## KBPtH5 in P21/c
ML-HSE06+D3 results
estimated bandgap energy: 1.71 eV

## trigonal Co₂Mg₃H₁₂ in P3̄m1, no. 164
ML-DFT-HSE06 results
estimated bandgap energy: 4.34 eV

## C15H15NSe2 in P-1
ML-DFT-HSE06 results
estimated bandgap energy: 2.92 eV

## orthorhombic RhVGe in Pnma, no. 62
ML-DFT-HSE06 results
estimated bandgap energy: 0.00 eV

## triclinic Rb₂LiLaB₂O₆ in P1̄, no. 2
ML-G0W0 with spin-orbit coupling results
estimated bandgap energy: 6.94 eV

## hexagonal TiZrHf in P6₃/mmc, no. 194
ML-DFT-HSE06 results
estimated bandgap energy: 0.00 eV

## monoclinic ZrLiKBr₆ in Cc, no. 9
ML-DFT-HSE06 results
estimated bandgap energy: 3.99 eV

## orthorhombic HgScTlO₃ in Cmcm, no. 63
ML-DFT-HSE06 results
estimated bandgap energy: 2.44 eV

## monoclinic C₁₂H₁₂Cu₂N₈ in P2₁/c, no. 14
ML-DFT-HSE06 results
estimated bandgap energy: 3.58 eV

## Ra2RuO5(OH) in Cm
ML-DFT-HSE06 results
estimated bandgap energy: 1.59 eV

## monoclinic Cd₄Zn₂Te₃Se₃ in Cm, no. 8
ML-DFT-HSE06 results
estimated bandgap energy: 1.54 eV

## monoclinic Pd₂SrS₄ in P2₁/m, no. 11
ML-DFT-HSE06 results
estimated bandgap energy: 1.71 eV

## trigonal Cd₁₈Zn₁₂Sc₅K₅Se₄₀ in P3̄m1, no. 164
ML-DFT-HSE06 results
estimated bandgap energy: 1.78 eV

## CdRhIO6 in P312
ML-DFT-HSE06 results
estimated bandgap energy: 2.58 eV

## Cs4Pu2SnPbSe8 in P2/m
ML-DFT-HSE06 results
estimated bandgap energy: 0.99 eV

## monoclinic SnAuTe₂ in C2/c, no. 15
ML-DFT-HSE06 results
estimated bandgap energy: 0.00 eV

## monoclinic MnMg₄Cs₂O₁₁ in Pm, no. 6
ML-DFT-HSE06 results
estimated bandgap energy: 2.96 eV

## monoclinic Hf₂Se₃ in C2/m, no. 12
ML-DFT-HSE06 results
estimated bandgap energy: 0.00 eV

## Na2SnSe3 in Cmcm
ML-DFT-HSE06 results
estimated bandgap energy: 1.85 eV

## K2Zr2O5Se2 in P-4b2
ML-DD-RSH-CAM with spin-orbit coupling results
estimated bandgap energy: 3.30 eV

## triclinic BaMn₂SrO₈ in P1̄, no. 2
ML-DFT-HSE06 results
estimated bandgap energy: 1.73 eV

## triclinic C₁₆H₁₂Br₂N₄Zn in P1̄, no. 2
ML-DFT-HSE06 results
estimated bandgap energy: 2.97 eV

## trigonal Ni₆SrBaGe₄ in P3̄m1, no. 164
ML-DFT-HSE06 results
estimated bandgap energy: 0.00 eV

## tetragonal WSrO₄ in I4₁/a, no. 88
ML-evGW0 results
estimated bandgap energy: 7.41 eV